Estimates for ideal, clean interfaces

With ML-r²SCAN+rVV10, we obtain for a rhombohedral KDyS₂ (10-14)/orthorhombic SiSe₂ (010) junction a work of separation of 0.27 J/m².
Calculations on a cubic ZrB₁₂ (110)/polar orthorhombic ZrO₂ (110) junction with ML-r²SCAN+rVV10 (remark: this method failed a lab check: work of separation) yield a work of separation of 2.87 J/m².
Calculations on a hexagonal TiSe (10-10)/rhombohedral As (0001) junction with ML-r²SCAN+rVV10 yield a work of separation of 0.33 J/m².
With ML-r²SCAN+rVV10, we obtain for Cmcm NiB(111) on P63/mmc Mg(0001) a work of separation of 2.1 J/m².
Calculations on a trigonal Sb₂Te (0001)/cubic YH₂ (111) junction with ML-r²SCAN+rVV10 yield a work of separation of 0.98 J/m².
With ML-r²SCAN+rVV10, we obtain for La(111) on Ta-ended Ta2N(0001) (ε-Fe2N structure) (remark: this method has passed no lab check, and failed one on pairs that react) a work of separation of 3.21 J/m².
Calculations on a monoclinic TaSb₂ (001)/rhombohedral Ni₃Se₂ (01-12) junction with ML-r²SCAN+rVV10 yield a work of separation of 2.27 J/m².
Calculations on a monoclinic Ir₄Si₅ (001)/tetragonal K₂PtCl₄ (201) junction with ML-r²SCAN+rVV10 (remark: this method failed a lab check: work of separation) yield a work of separation of 0.73 J/m².
With ML-r²SCAN+rVV10, we obtain for a hexagonal Tm (10-11)/tetragonal MgSiAs₂ (110) junction (remark: this method failed a lab check: work of separation) a work of separation of 2.5 J/m².
With ML-r²SCAN+rVV10, we obtain for Cmcm VB(010) on Fd-3m LuRh2(100) a work of separation of 4.8 J/m².
With ML-r²SCAN+rVV10, we obtain for a hexagonal Mo₂GaC (0001)/tetragonal MgSiAs₂ (100) junction (remark: this method failed a lab check: work of separation) a work of separation of 3.35 J/m².
Calculations on a cubic NiMnSb (111)/cubic AcH₂ (111) junction with ML-r²SCAN+rVV10 yield a work of separation of 2.11 J/m².
Calculations on a TiSi₂ (001) (Fddd)/rhombohedral Bi₄Se₃ (0001) junction with ML-r²SCAN+rVV10 yield a work of separation of 0.84 J/m².
Calculations on a TiO₂ (100) (P4₂/mnm)/tetragonal CsN₃ (112) junction with ML-r²SCAN+rVV10 yield a work of separation of 0.58 J/m².
Calculations on an orthorhombic CaH₂ (011)/tetragonal Zr₃GeO₈ (101) junction with ML-r²SCAN+rVV10 yield a work of separation of 1.86 J/m².
With ML-r²SCAN+rVV10, we obtain for a cubic Ir (100)/tetragonal Zr₂Ni (110) junction a work of separation of 6.03 J/m².